Machine-learning estimates, not calculations

Be on In's site next to F on O's site in bixbyite In2O3 [Ia-3] was studied in estimated hybrid DFT (HSE06) (remark: shallow levels aren't counted), where its transition level above valence band (+1/0) equals 0.75 eV.